Surrogate-model predictions

theta-Al2O3 [C2/m], La_Al-La_Al complex by surrogate HSE06 → binding energy (positive if they attract) (La_Al(0) + La_Al(0) → La_Al–La_Al(0)) 0.12 eV
wurtzite AlN, Hf replacing an Al atom next to a P_Al substitution by estimated HSE06 → pair binding energy at total charge +1 0.85 eV
β-Si3N4 [P63/m], Mn interstitial with Zr at a site normally held by Si as its nearest neighbour by ML-predicted HSE06 → defect-pair binding energy for Zr_Si(0) + Mn_i(+3) → Zr_Si–Mn_i(+3) 0.41 eV
InGaZnO4 [P2/m], complex of fluorine on the oxygen site and substitutional zirconium on the indium sublattice, an ordered alloy by ML-estimated HSE06 → stabilization energy of the pair in F_O(+1) + Zr_In(+1) → F_O–Zr_In(+2) -0.25 eV
zinc-blende InP [F-43m], single Mg atom replacing In as a nearest neighbour of a single P interstitial by ML-HSE06 → binding energy (positive if they attract) (Mg_In(-1) + P_i(+3) → Mg_In–P_i(+2)) 1.59 eV
rock-salt MgO, S on O's site next to Te on O's site by surrogate HSE06 → binding energy (positive if they attract) (S_O(0) + Te_O(0) → S_O–Te_O(0)) 0.29 eV
c-In2O3, Ga occupying one O site and a single Cl atom replacing O side by side by ML-estimated HSE06 → energy gain upon Cl_O(+1) + Ga_O(0) → Cl_O–Ga_O(+1) 0.41 eV
wurtzite GaN [P63mc], Al_Ga-La_Ga pair by surrogate HSE06 → neutral complex dissociation energy 0.07 eV
bulk hexagonal BN, nearest-neighbor pair of F replacing a N atom and Ba on the B site by ML-HSE06 → binding energy with pair and constituents neutral 5.05 eV
monoclinic ZrO2, nearest-neighbour pair of As at a site normally held by O and one Zn atom in place of a host Zr atom by ML-HSE06 → binding energy associated with As_O(+5) + Zn_Zr(-2) → As_O–Zn_Zr(+3) 4.12 eV
hafnon, HfSiO4, Zr substituting for Si directly beside the Ta_Hf substitutional defect by ML-estimated HSE06 → binding energy (positive if they attract) (between neutral defects) 0.39 eV
sinoite (Si2N2O), H atom at an interstitial site beside C on the Si site by ML-HSE06 → binding energy (attraction positive) for C_Si(-2) + H_i(-1) → C_Si–H_i(-3) -0.03 eV
HfO2 [Pca21], Lu substituting for Hf beside a C atom occupying a Hf site by ML-predicted HSE06 → binding energy for C_Hf(+3) + Lu_Hf(0) → C_Hf–Lu_Hf(+3) 0.83 eV
alpha-quartz SiO2, C_i-Fe_i pair by ML-HSE06 → binding energy evaluated at the valence band's top -3.15 eV
rutile SnO2 [P42/mnm], first-neighbour pair formed by Si occupying one Sn site and Lu on the Sn sublattice by ML-predicted HSE06 → complex binding energy with E_F at the valence band's top 0.65 eV
2H-WSe2, Re_W substitution next to silicon on the selenium site by ML-predicted HSE06 → charge-neutral pair binding energy 1.31 eV